Crystal & Space group & Theory & Ionization potential [eV] \\
\hline
CdAlSiP$_{3}$(100) slab & P2$_{1}$ & ML-DFT-r2SCAN & 5.75 \\